Surrogate-model predictions for materials that may not exist (not first-principles results).

CdTe/Cd<sub>x</sub>Mg<sub>1−x</sub>Te (x = 0.8125) heterojunction, coherently strained to (001)-oriented MgSe<sub>0.3125</sub>Te<sub>0.6875</sub> / ML-HSE06 + spin-orbit coupling (remark: this method failed a lab check) / E<sub>c</sub>(second layer) - E<sub>c</sub>(first layer): 0.16 eV